Within ML-r²SCAN, a dilute solid solution of palladium in body-centered tetragonal indium metal is found to have an enthalpy of dissolution of the solute from its elemental form of -0.5 eV.

amorphous Ge31As3Se66 was studied in ML-r2SCAN+rVV10 (remark: a learned potential made the glass), where its volumetric mass density equals 4.2 g/cm3.